Machine-learning estimates, not calculations

rock-salt MgO, nearest-neighbor pair of a Cu interstitial and Al in place of one Mg atom; ML-HSE06; charge-neutral pair binding energy 1.77 eV
ZnTe (space group F-43m), Pt_i in charge state 0, zinc-blende; ML-r2SCAN; migration enthalpy 0.63 eV
beta-Si3N4 (space group P63/m), N atom at an interstitial site paired with interstitial O; surrogate HSE06 (remark: shallow levels aren't counted); -3/-5 transition level relative to the CBM (downward) 1.06 eV
monoclinic HfO2, complex of Br on the O site and an extra, interstitial Fe atom; ML-HSE06; binding energy (positive if they attract) (Br_O(+1) + Fe_i(0) → Br_O–Fe_i(+1)) 0.33 eV
zinc-blende AlAs (space group F-43m), complex of a nitrogen atom occupying an arsenic site and a vacant arsenic site; ML-estimated HSE06 (remark: shallow levels aren't counted); transition level above valence band (+3/+1) 0.3 eV
4H-SiC, nearest-neighbor pair of substitutional N on the Si sublattice and a B_Si substitution; ML-predicted HSE06; E_B (neutral) 2.39 eV
α-quartz SiO2 (space group P3221), extra, interstitial Na atom beside a Fe atom occupying a Si site; estimated HSE06; binding energy (attraction positive) for Fe_Si(0) + Na_i(+1) → Fe_Si–Na_i(+1) 0.19 eV
diamond cubic Si (space group Fd-3m), C atom at an interstitial site next to a Fe_i interstitial; estimated HSE06; binding energy (positive if they attract) (C_i(-1) + Fe_i(0) → C_i–Fe_i(-1)) 1.47 eV
zinc-blende GaAs (space group F-43m), substitutional Br on the As sublattice paired with Cu at a Ga site; ML-predicted HSE06; binding energy of the neutral pair 3.13 eV
monoclinic ZrO2, In on Zr's site next to interstitial Fe; ML-HSE06 (remark: shallow levels aren't counted); ε(-2/-3) referenced to the valence band edge 5.16 eV
alpha-Al2O3 (space group R-3c), Sc_Al substitutional defect as a nearest neighbour of the S_O substitutional defect; ML-estimated HSE06; pair binding energy (S_O(0) + Sc_Al(0) → S_O–Sc_Al(0)) 0.14 eV
zircon, ZrSiO4, complex of Ag on the Si site and a K_i interstitial; ML-predicted HSE06; binding energy (positive if they attract) (Ag_Si(-1) + K_i(+1) → Ag_Si–K_i(0)) 1.07 eV
wurtzite ZnO, Nb_Zn bound to a nearest-neighbour Zn vacancy with charge -1; estimated r2SCAN; kinetic barrier to long-range diffusion 1.51 eV
InGaZnO4, 0 state of Pt in interstitial configuration, ordered crystalline; ML-r2SCAN; activation energy for migration 1.24 eV
Hf0.5Zr0.5O2 in hafnia's polar orthorhombic form, with Hf and Zr in alternate (001) planes, Ba substituting for Zr adjacent to the Mg_Hf substitutional defect; ML-estimated HSE06; energy gain upon Ba_Zr(-2) + Mg_Hf(-2) → Ba_Zr–Mg_Hf(-4) -0.31 eV
cubic Sc2O3 (space group Ia-3), Nb_Sc-H_i pair; surrogate HSE06 (remark: shallow levels aren't counted); +3/+1 ionization level above the VBM 2.96 eV
rutile GeO2, Se on the O sublattice as a nearest neighbour of N at an interstitial site; ML-predicted HSE06; binding energy (attraction positive) for Se_O(0) + N_i(-1) → Se_O–N_i(-1) -0.02 eV
rutile SnO2 (space group P42/mnm), Cl at a site normally held by O immediately neighbouring one Sc atom in place of a host Sn atom; estimated HSE06 (remark: shallow levels aren't counted); +3/+1 level, VBM-referenced 0.32 eV
2H-MoS2 (space group P63/mmc), one H atom in an interstitial position paired with the Mo_i defect at nearest-neighbour distance; ML-predicted HSE06; association energy for H_i(-1) + Mo_i(+1) → H_i–Mo_i(0) 1.68 eV
bixbyite In2O3, Be on In's site next to interstitial F; ML-predicted HSE06; neutral complex dissociation energy 0.97 eV
zinc-blende BAs, Ca on B's site next to interstitial Cr; ML-HSE06; pair binding energy at total charge +1 0.86 eV
β-Ga2O3 (space group C2/m), C_Ga-Na_i complex; surrogate HSE06; neutral-state association energy 0.87 eV
2H-WSe2 (space group P63/mmc), nearest-neighbour configuration of O on the Se sublattice and one Ta atom in place of a host W atom; ML-predicted HSE06; Fermi-level-dependent binding energy at the valence band's top 0.34 eV
TiO2 (space group P42/mnm), Fe(i) in charge state +2, rutile; ML-r2SCAN; rate-limiting migration barrier 1.32 eV
Si2N2O, +1 state of diffusing Zn interstitials, orthorhombic; surrogate HSE06; energy barrier for diffusion (excluding formation) 0.45 eV
hexagonal La2O3, Ge_La substitutional defect with the P-on-O substitution as its nearest neighbour; ML-predicted HSE06; energy gain upon Ge_La(+1) + P_O(+5) → Ge_La–P_O(+6) 1.31 eV
LiTaO3, Se in interstitial configuration with charge -2, rhombohedral; ML-estimated r2SCAN; migration barrier 1.18 eV
zinc-blende Si0.5Ge0.5, vanadium at an interstitial site neighboring Be at an interstitial site, compositionally ordered alloy; ML-predicted HSE06 hybrid DFT; Eb (Be_i (q = 0) + vanadium_i (q = +2) → (Be_i–vanadium_i) (q = +2), > 0 is attractive) 0.68 eV
wurtzite GaN, P on the N sublattice adjacent to a single Cl interstitial; ML-predicted HSE06; stabilization energy of the pair in P_N(0) + Cl_i(0) → P_N–Cl_i(0) 0.26 eV
rhombohedral LaAlO3 (space group R-3c), Nb on La's site next to Si on Al's site; ML-estimated HSE06 (remark: shallow levels aren't counted); +1/0 charge-state transition energy above the VBM 4.87 eV
CdTe (space group F-43m), Ar_int with charge 0, zinc-blende; ML-predicted HSE06; migration barrier 0.76 eV